None of the values below was calculated or measured; each is a machine-learned estimate of what the named method would yield. Some random noise has been added.

Result for one W atom in an interstitial position at the Ge(111) face beneath a layer of CoSi2 (remark: an idealized interface), ML-predicted r2SCAN level, bulk-to-interface segregation energy: -4.16 eV.
If ML-predicted r2SCAN is used for substitutional Be on the Ge site in the interfacial region of Ti5Si3/Ge(110) (remark: an idealized interface), the resulting segregation energy (final minus initial energy as the dopant leaves the semiconductor interior for the best interface site) is -1.4 eV.
As for the N_i defect at the interface of Ca5Ge3 on Si(110) (remark: an idealized interface), the best-site segregation energy with ML-predicted r2SCAN comes out at -2.7 eV.
Question: For a substitutional C atom at an interface site in the LaGe (relaxed from COD 7222537)/Si(110) stack (remark: an idealized interface), what is the segregation energy (dopant energy at the best interface site minus that inside the semiconductor) in ML-predicted r2SCAN? Answer: about -1.3 eV.
The ML-predicted r2SCAN minimum segregation energy (interface minus semiconductor interior, at the most favourable site) for interstitial Cr at the buried interface of amorphous Sc0.6La0.4O1.5-covered Si(001) (remark: an idealized interface; a learned potential made the glass) is 0.1 eV.
The segregation energy (best interface site versus semiconductor bulk, negative values favour pile-up) that ML-predicted r2SCAN assigns to interstitial Ti at the buried interface of amorphous SiO1.22N0.52-covered Si(001) (remark: an idealized interface; a learned potential made the glass) is about -0.4 eV.
The interfacial dopant segregation energy obtained with ML-predicted r2SCAN for one B atom in place of a host Si atom at an interface site in the YGa (relaxed from COD 2310244)/Si(111) stack (remark: an idealized interface) is -0.6 eV.
Estimated interfacial dopant segregation energy for Bi occupying one Si site at the interface that Si(111) forms with Ca2N (remark: an idealized interface) (ML-predicted r2SCAN): about -1.5 eV.
ML-predicted r2SCAN predicts the interface segregation energy (referenced to the dopant inside the semiconductor, negative if the best interface site attracts it) for interstitial Au at the interface between amorphous Al2Mg2O5 and Si(001) (remark: an idealized interface; a learned potential made the glass) to be -1.96 eV.
Entry for substitutional P on the Si site at the interface between Ti and SiGe(110) (remark: an idealized interface): ML-predicted r2SCAN interface segregation energy = -1.8 eV.
